Machine-learning estimates, not calculations

ML-estimated r2SCAN+rVV10 run on film of Pna21 ZnGeN2(100) on P42/nmc HfO2(101) finished: ideal work of separation = 1.87 J m⁻²
ML-estimated r2SCAN+rVV10 run on film of P6/mmm YSi2(10-10) on P63/mmc Ta3AlC2(0001) finished: ideal work of separation = 3.81 J m⁻²
ML-estimated r2SCAN+rVV10 run on film of Fm-3m TiN(100) on P6/mmm ScB2(10-11) finished: ideal work of separation = 2.01 J m⁻²
ML-estimated r2SCAN+rVV10 run on Im-3m Na(100) on Fd-3m LiGa(110) finished: ideal work of separation = 0.8 J m⁻²
ML-estimated r2SCAN+rVV10 run on I4/m Ti5Te4(100) on Pm-3m BaSnO3(110) (remark: this method failed a lab check: work of separation) finished: ideal work of separation = 0.85 J m⁻²
ML-estimated r2SCAN+rVV10 run on film of R-3 ZnSnF6(01-12) on Cmc21 Si2N2O(110) finished: ideal work of separation = 1.75 J m⁻²
ML-estimated r2SCAN+rVV10 run on film of I41/amd YSi2(103) on F-43m GaP(110) (remark: this method failed a lab check: work of separation) finished: ideal work of separation = 0.98 J m⁻²
ML-estimated r2SCAN+rVV10 run on film of P-3m1 Co2AlSi2(11-20) on I4/mmm MoSi2(101) finished: ideal work of separation = 3.28 J m⁻²